# Machine-learning estimates (not first-principles results)

With ML-DFT (r2SCAN), we obtain for MgCr8NiAg8 (#162) a predicted band gap of 0.00 eV.
With ML-DFT (r2SCAN), we obtain for Mg14CuGa (#187) a predicted band gap of 0.00 eV.
Calculations on KRb2LuBi2S6 (#5) with ML-r²SCAN+rVV10 yield a predicted band gap of 2.26 eV.
Calculations on SmFeRu (Imma) with ML-DFT (r2SCAN) (remark: 4f levels left out) yield a predicted band gap of 0.00 eV.
With ML-DFT (r2SCAN), we obtain for TiMoS3 (#11) a predicted band gap of 0.00 eV.
With ML-r²SCAN+U, we obtain for HSrVF6 (#163) a predicted band gap of 1.74 eV.
With ML-DFT (r2SCAN), we obtain for LaFe4Sn2 (#139) a predicted band gap of 0.00 eV.
With ML-DFT (r2SCAN), we obtain for MgPdTeO6 (#150) a predicted band gap of 1.76 eV.
Calculations on NbMo4 (#166) with ML-DFT (r2SCAN) yield a predicted band gap of 0.00 eV.
With ML-DFT (r2SCAN), we obtain for Sr9SbMo4O20 (#14) a predicted band gap of 0.05 eV.
Calculations on Cu21Mn3Si3O12(PO4)5 (#1) with ML-DFT (r2SCAN) yield a predicted band gap of 0.38 eV.
Calculations on KBaHgBi (#216) with ML-r²SCAN+rVV10 yield a predicted band gap of 0.98 eV.
Calculations on MgPd2In (#123) with ML-DFT (r2SCAN) yield a predicted band gap of 0.00 eV.
Calculations on MnHTiO3 (#14) with ML-r²SCAN+U+rVV10 yield a predicted band gap of 1.81 eV.
With ML-DFT (r2SCAN), we obtain for Rb3ReGe2MoO12 (#8) a predicted band gap of 2.71 eV.
Calculations on MgGaVO4 (#74) with ML-r²SCAN+U yield a predicted band gap of 1.48 eV.